{"formula": "MoSbO5", "sg": "C2/c", "case": "(010)-oriented surface", "xc": "ML-DFT (r2SCAN)", "ionization potential [eV]": 6.26}
{"formula": "ordered K0.5Na0.5HgF3", "sg": "Pnma", "xc": "ML-r²SCAN+rVV10", "hole effective mass mh* [m_0]": 2.27}